Estimates, from a fitted model

For each compound: ML-estimated enthalpy of formation [eV per atom]; ML-estimated volume modulus [GPa]
LaRh = -0.71, 79
CrNi3 [P63/mmc, hexagonal] = -0.01, 190
HoSe3 = -1.3, 51
PdLi2Br4 = -1.3, 17.4
TlAlKBrCl6 = -1.5, 10.3
HoBN2 = -1.5, 168
Pd3MnCs8I18Br4 = -1.0, 12.6
Rb3N = 0.08, 10.1
TeI2 = -0.09, 13.0
RuP5 = -0.45, 143
NaSrPO4 = -3.0, 72
PtK2I4 = -1.1, 11.0
ZrF2 = -3.3, 85
CuK2Cl4 [Pnma, orthorhombic] = -1.6, 18.1
Be3AgI7 = -0.61, 17.6
MoI5 = -0.20, 11.7